Crystal; Space group; Method; Maximum thickness-mode electromechanical coupling coefficient k_t² [%]
tungsten sulfoselenide; P-6m2; ML-r2SCAN+rVV10 and r2SCAN; 0.03
BiEuMoO6; P4_2nm; ML-r2SCAN+U and HSE06; 1.42
YTi2V2Bi3O12; Cm; ML-r2SCAN+U and HSE06; 26.90
Al3In3Ag6Se4S8; P4nc; ML-r2SCAN+rVV10 and r2SCAN; 0.99
Rb2GaAlSn4; Cc; ML-r2SCAN; 0.35
Li2ZnGe; F-43m; ML-r2SCAN; 1.81
CaLaRh3OS6; P2_1; ML-r2SCAN; 0.56
C31H16BF13N2; P1; ML-r2SCAN+rVV10 and r2SCAN; 2.22
CaC2N4; Cc; ML-r2SCAN; 6.88
Ca2WO3F4; Cc; ML-r2SCAN; 3.69
BaMg2Ga2N4; Cm; ML-r2SCAN; 0.33
ordered Sr1.5Ca1.5Ac5La3O15; P1; ML-r2SCAN; 0.18